Estimated by a model fitted to DFT

surrogate r²SCAN+rVV10 run on Pm-3m CsCl(110) grown on P-3m1 SrMg2Bi2(0001) finished: work of separation = 0.49 J/m²
surrogate r²SCAN+rVV10 run on P-6m2 WC(10-11) on F-43m AlSb(111)B (remark: this method failed a lab check: work of separation) finished: work of separation = 2.72 J/m²
surrogate r²SCAN+rVV10 run on P6_3/mmc C(0001) grown on P3_121 B2O3(01-11) (remark: this method failed a lab check: work of separation) finished: work of separation = 0.26 J/m²
surrogate r²SCAN+rVV10 run on I4/mcm CoSn2(100) grown on R-3m Ca2Pt3O8(0001) (remark: this method failed a lab check: work of separation) finished: work of separation = 1.08 J/m²
surrogate r²SCAN+rVV10 run on Fm-3m Ag(111) grown on P4/mmm NbIr(100) finished: work of separation = 2.88 J/m²
surrogate r²SCAN+rVV10 run on Fd-3m MgAl2O4(100) grown on Pnma PrScO3(100) finished: work of separation = 2.35 J/m²
surrogate r²SCAN+rVV10 run on P4/mmm NbRu(101) on Pbam Y4C5(010) finished: work of separation = 3.66 J/m²
surrogate r²SCAN+rVV10 run on I4/mmm Ba3In2O6(001) on I4/mmm SnF4(001) finished: work of separation = 0.41 J/m²
surrogate r²SCAN+rVV10 run on P-3m1 Ti2O(10-10) on F-43m ZnSe(110) (remark: this method failed a lab check: work of separation) finished: work of separation = 2.41 J/m²
surrogate r²SCAN+rVV10 run on I4/mcm CoSn2(110) grown on F-43m BN(110) (remark: this method failed a lab check: work of separation) finished: work of separation = 0.54 J/m²
surrogate r²SCAN+rVV10 run on R-3m PdCoO2(0001) grown on I-42d CuInTe2(110) (remark: this method failed a lab check: work of separation) finished: work of separation = 2.51 J/m²
surrogate r²SCAN+rVV10 run on I4/m Zr5Te4(100) grown on F-43m ZnSe(110) (remark: this method failed a lab check: work of separation) finished: work of separation = 0.75 J/m²
surrogate r²SCAN+rVV10 run on Im-3m Nb(100) grown on P-3m1 HfSe2(0001) (remark: this method failed a lab check: work of separation) finished: work of separation = 1.8 J/m²
surrogate r²SCAN+rVV10 run on C2/m CuNbO3(110) grown on P6_3/mmc WSe2(0001) finished: work of separation = 0.35 J/m²
surrogate r²SCAN+rVV10 run on Fd-3m Bi2Ru2O7(111) grown on P6_3/mmc SrIn2P2(0001) (remark: this method failed a lab check: work of separation) finished: work of separation = 1.99 J/m²
surrogate r²SCAN+rVV10 run on P213 CoSi(100) on P42/mnm MgH2(110) (remark: this method failed a lab check: work of separation) finished: work of separation = 1.52 J/m²